Compound	Space group	Theory	Result
Zr3Ta9Au2C5	P-4m2	ML-r2SCAN, quasi-harmonic to first order	average linear CTE at 300 K (r2SCAN) 5.5 ppm/°C
rhombohedral Ni$_{5}$AuAl$_{4}$	#160	ML-r2SCAN meta-GGA	average linear thermal expansion coefficient at 300 K 12.5 ppm/°C
orthorhombic Sc$_{3}$Ni$_{2}$Re$_{4}$	#47	ML-r2SCAN, quasi-harmonic to first order	average linear CTE at 300 K (r2SCAN) 6.9 ppm/°C
monoclinic SrRh$_{2}$Sb$_{2}$	#15	ML-r2SCAN+rVV10, quasi-harmonic to first order	average linear CTE at 300 K (r2SCAN) 9.4 ppm/°C
monoclinic YAgO$_{2}$	#14	ML-r2SCAN, quasi-harmonic to first order	average linear CTE at 300 K (r2SCAN) 6.8 ppm/°C
cubic Sr$_{3}$Sc$_{3}$Ge$_{7}$Ir$_{16}$	#225	ML-r2SCAN, quasi-harmonic to first order	average linear CTE at 300 K (r2SCAN) 8.6 ppm/°C
monoclinic KTa$_{3}$O$_{8}$	#14	ML-r2SCAN, quasi-harmonic to first order	average linear CTE at 300 K (r2SCAN) 7.7 ppm/°C
orthorhombic Y$_{2}$Cr$_{3}$O$_{12}$	#21	ML-r2SCAN+U	average linear thermal expansion coefficient at 300 K 4.8 ppm/°C
cubic NiSe	#225	ML-r2SCAN, quasi-harmonic to first order	average linear CTE at 300 K (r2SCAN) 12.7 ppm/°C
tetragonal Rb$_{3}$K$_{2}$ReO$_{6}$	#115	ML-r2SCAN meta-GGA	average linear thermal expansion coefficient at 300 K 22.7 ppm/°C
monoclinic Ba$_{9}$Mn$_{7}$O$_{20}$	#15	ML-r2SCAN+U	average linear thermal expansion coefficient at 300 K 11.7 ppm/°C
trigonal Ti$_{3}$B$_{5}$O	#164	ML-r2SCAN, quasi-harmonic to first order	average linear CTE at 300 K (r2SCAN) 6.0 ppm/°C
YNi6As4Rh2N4	P-3m1	ML-r2SCAN, quasi-harmonic to first order	average linear CTE at 300 K (r2SCAN) 9.5 ppm/°C
tetragonal Y$_{3}$Bi$_{4}$Te$_{2}$Rh$_{3}$	#129	ML-r2SCAN, quasi-harmonic to first order	average linear CTE at 300 K (r2SCAN) 14.0 ppm/°C
monoclinic Zr$_{8}$Sc$_{16}$B$_{35}$O$_{5}$	#10	ML-r2SCAN meta-GGA	average linear thermal expansion coefficient at 300 K 6.5 ppm/°C
Zn2HgGe2PbSe6	P1	ML-r2SCAN meta-GGA	average linear thermal expansion coefficient at 300 K 10.9 ppm/°C
tetragonal BeCN$_{2}$	#122	ML-r2SCAN meta-GGA	average linear thermal expansion coefficient at 300 K 5.4 ppm/°C
monoclinic CuAs$_{2}$O$_{6}$	#14	ML-r2SCAN, quasi-harmonic to first order	average linear CTE at 300 K (r2SCAN) 7.6 ppm/°C
Heusler Zr$_{2}$TiAl	-	ML-r2SCAN, quasi-harmonic to first order	average linear CTE at 300 K (r2SCAN) 8.0 ppm/°C
CdPt3O6	Cmmm	ML-r2SCAN, quasi-harmonic to first order	average linear CTE at 300 K (r2SCAN) 5.4 ppm/°C
Na5Ca4(AsO4)4F	I-4	ML-r2SCAN, quasi-harmonic to first order	average linear CTE at 300 K (r2SCAN) 17.9 ppm/°C
tetragonal Ce$_{2}$CuScS$_{5}$	#110	ML-r2SCAN+rVV10, quasi-harmonic to first order	average linear CTE at 300 K (r2SCAN) 12.4 ppm/°C
Pd2MnGe	Fm-3m	ML-r2SCAN meta-GGA	average linear thermal expansion coefficient at 300 K 17.1 ppm/°C
rhombohedral Sc$_{4}$TiSe$_{8}$	#166	ML-r2SCAN, quasi-harmonic to first order	average linear CTE at 300 K (r2SCAN) 16.4 ppm/°C
Rb3ZnSbSe	Pnna	ML-r2SCAN, quasi-harmonic to first order	average linear CTE at 300 K (r2SCAN) 26.7 ppm/°C
orthorhombic Ca$_{3}$Co$_{3}$Si$_{2}$B$_{13}$	#55	ML-r2SCAN, quasi-harmonic to first order	average linear CTE at 300 K (r2SCAN) 7.0 ppm/°C
tetragonal LaPd$_{2}$O$_{4}$	#88	ML-r2SCAN meta-GGA	average linear thermal expansion coefficient at 300 K 7.5 ppm/°C
monoclinic Ba$_{4}$Al$_{24}$In$_{3}$Pt	#6	ML-r2SCAN meta-GGA	average linear thermal expansion coefficient at 300 K 14.8 ppm/°C
RbNaS2O7	P-1	ML-r2SCAN, quasi-harmonic to first order	average linear CTE at 300 K (r2SCAN) 27.1 ppm/°C
tetragonal Cu$_{2}$ZnSiTe$_{4}$	#121	ML-r2SCAN+rVV10, quasi-harmonic to first order	average linear CTE at 300 K (r2SCAN) 9.2 ppm/°C
orthorhombic CaNb$_{2}$S$_{4}$	#57	ML-r2SCAN+rVV10, quasi-harmonic to first order	average linear CTE at 300 K (r2SCAN) 7.9 ppm/°C
MgSiS2O	P-1	ML-r2SCAN meta-GGA	average linear thermal expansion coefficient at 300 K 11.5 ppm/°C